Surrogate-model predictions

Task: estimate the ML-HSE06 result for a Sn atom occupying a C site next to a H interstitial in 4H-SiC [P63mc] (remark: shallow levels aren't counted).
Answer: +1/-1 charge-state transition energy above the VBM 2.01 eV

Task: estimate the surrogate HSE06 result for the Mn_B substitutional defect immediately neighbouring a single B atom replacing N in BN [F-43m] (remark: shallow levels aren't counted).
Answer: 0/-1 thermodynamic level below the CBM 2.51 eV